Estimates for ideal, clean interfaces

We ran ML-r²SCAN+rVV10 on a CuZn (110)/CuAl2-type Ta₂Si (101) stack (remark: this method has passed no lab check, and failed one on pairs that react) and found that its work of separation is 3.54 J/m².
When the Gd₂BiO₂ (001)/HfTe₃ (001) interface is calculated with ML-r²SCAN+rVV10, the work of separation is 2.16 J/m².
We ran ML-r²SCAN+rVV10 on the VNi₃ (101)/HfSi (110) interface and found that its work of separation is 4.46 J/m².
We ran ML-r²SCAN+rVV10 on the YB₂ (112̄0)/Sr₂NBr (0001) interface (remark: this method failed a lab check: work of separation) and found that its work of separation is 0.6 J/m².
When the TbMg (100)/Sb₂Te (0001) interface is calculated with ML-r²SCAN+rVV10, the work of separation is 2.64 J/m².
When Fm-3m ZrN(100) on P21/c Ba3P14(010) is calculated with ML-r²SCAN+rVV10 (remark: this method failed a lab check: work of separation), the work of separation is 0.87 J/m².
When Y(0001) on Zr-ended SrZrO3(101) (orthorhombic perovskite structure) is calculated with ML-r²SCAN+rVV10 (remark: this method failed a lab check: a work of adhesion's change between two substrates), the work of separation is 1.73 J/m².
We ran ML-r²SCAN+rVV10 on Fd-3m ZnAl2S4(110) on F-43m TiCoSb(110) and found that its work of separation is 1.5 J/m².
When the Zr₅Te₆ (112̄0)/SrCl₂ (110) interface is calculated with ML-r²SCAN+rVV10 (remark: this method failed a lab check: work of separation), the work of separation is 0.58 J/m².
We ran ML-r²SCAN+rVV10 on Zn(0001) on AlN(11−20) (wurtzite structure) (remark: this method failed its lab check) and found that its work of separation is 1.27 J/m².
When the Ag (100)/CoSi (110) interface is calculated with ML-r²SCAN+rVV10, the work of separation is 2.21 J/m².
We ran ML-r²SCAN+rVV10 on the Ti₅Al₂C₃ (0001)/NbIr₃ (100) interface and found that its work of separation is 6.24 J/m².
When the LuMg (100)/K₂O (111) interface is calculated with ML-r²SCAN+rVV10 (remark: this method failed a lab check: work of separation), the work of separation is 1.34 J/m².
When the CdF₂ (110)/BaAgP (101̄0) interface is calculated with ML-r²SCAN+rVV10, the work of separation is 1.06 J/m².
When F-43m CdTe(100) on I4/mmm Sr4As2O(001) is calculated with ML-r²SCAN+rVV10, the work of separation is 0.79 J/m².
We ran ML-r²SCAN+rVV10 on P213 PdGa(100) on I4/mmm Sr2TiO4(001) (remark: this method failed a lab check: work of separation) and found that its work of separation is 0.91 J/m².
When P-3m1 TiSe2(0001) on F-43m GaSb(110) is calculated with ML-r²SCAN+rVV10 (remark: this method failed a lab check: work of separation), the work of separation is 0.28 J/m².
We ran ML-r²SCAN+rVV10 on the DyH₂ (111)/CaMg₂As₂ (0001) interface (remark: this method failed a lab check: work of separation) and found that its work of separation is 0.86 J/m².
When the SmSI (0001)/K₂PdCl₆ (111) interface is calculated with ML-r²SCAN+rVV10, the work of separation is 0.18 J/m².
We ran ML-r²SCAN+rVV10 on P-31c Ti6O(0001) on I41md TaP(101) and found that its work of separation is 4.71 J/m².
When the Ba₃SnO (110)/Nb₃Te (100) interface is calculated with ML-r²SCAN+rVV10, the work of separation is 1.31 J/m².
We ran ML-r²SCAN+rVV10 on the WB₂ (0001)/LaMg (111) interface and found that its work of separation is 3.01 J/m².
We ran ML-r²SCAN+rVV10 on the TmAu (110)/MoO₃ (100) interface (remark: this method failed a lab check: work of separation) and found that its work of separation is 2.68 J/m².
When P63/mmc Ti2AlC(0001) on Cmcm ZrTe5(010) is calculated with ML-r²SCAN+rVV10, the work of separation is 2.33 J/m².